Estimated by a model fitted to DFT

ML-predicted HSE06 run on 4H-silicon carbide, complex of a Se-for-C substitution and an Al-for-Si substitution finished: E_bind for Al_{Si}′ + Se_{C}•• -> (Al_{Si}-Se_{C})• (positive = bound) = 1.37 eV
ML-estimated HSE06 run on silicon (Si), complex of a C interstitial and a substitutional Cd atom finished: E_bind for Cd_{Si}× + C_{i}× -> (Cd_{Si}-C_{i})× (positive = bound) = 1.58 eV
ML-predicted HSE06 run on BN (F-43m), Ba on B's site next to Li on B's site finished: E_bind for neutral pair from neutral constituents (positive = bound) = 2.84 eV
ML-HSE06 run on β-gallia, complex of a Ti-for-Ga substitution and a Ti-for-Ga substitution finished: E_bind for n-type limit, EF = Ec (positive = bound) = 0 eV
estimated HSE06 run on baddeleyite-type hafnium dioxide, complex of a Ca-for-Hf substitution and a Ca-for-Hf substitution finished: E_bind for neutral pair from neutral constituents (positive = bound) = 0.58 eV
ML-HSE06 run on α-aluminium oxide, complex of a Zn-for-Al substitution and a Sr-for-Al substitution finished: E_bind for neutral pair from neutral constituents (positive = bound) = 0.77 eV
surrogate HSE06 run on gallium(III) nitride (GaN), complex of a P-for-N substitution and a Mn-for-Ga substitution finished: E_bind for Mn_{Ga}′ + P_{N}× -> (Mn_{Ga}-P_{N})′ (positive = bound) = 0.12 eV